# Learned estimates of DFT results

ML-r²SCAN+rVV10 with HSE06 band edges run on ordered Mg0.4Cd0.6Se (No. 119), Mg-site Al (Al_{Mg}), under the most favorable growth conditions for the defect (remark: further charges may be stable) finished: defect formation energy with EF halfway between the VBM and CBM = -0.6 eV